Estimates, from a fitted model

For each compound: ML-estimated ionisation energy [eV]; ML-estimated bulk modulus B [GPa]; ML-estimated modulus of rigidity [gigapascals]; ML-estimated volume per atom [Å³]
Mg<sub>2</sub>HgTe<sub>2</sub>Se, 6.17 41 13.8 30.6
Ba<sub>2</sub>In<sub>4</sub>HgTe<sub>9</sub>, 5.73 24 14.0 35.8
cubic CsI<sub>0.1</sub>Cl<sub>0.9</sub> (Fm-3m), 6.72 16 7.3 39.8
rhombohedral Ca<sub>2</sub>NCl (R-3m), 4.01 66 42.9 19.11
NaZnAu<sub>3</sub>C<sub>6</sub>N<sub>6</sub>, 7.23 21 10.8 18.42
cubic GeH<sub>6</sub>CI<sub>3</sub>N (Pm-3m), 5.41 12 6.1 19.02
GeH5CI3N2, 5.56 11 5.8 20.0
RbTeF<sub>3</sub>, 6.23 21 10.7 20.7